Machine-learning estimates for real and hypothetical materials

At the ML-r2SCAN meta-GGA level, an amorphous SiO2/HfO2 gate stack with 50% Gd–50% Li oxide dipole layer (remark: a learned potential made the glass; this method failed a lab check; the HfO2 is largely crystalline) shows a threshold voltage shift ΔV_th of -0.703 V.

According to ML-r2SCAN meta-GGA, an amorphous SiO2/HfO2 gate stack with 50% In–50% Pr oxide dipole layer (remark: a learned potential made the glass; this method failed a lab check; the HfO2 is largely crystalline) has a threshold voltage shift ΔV_th of -0.409 V.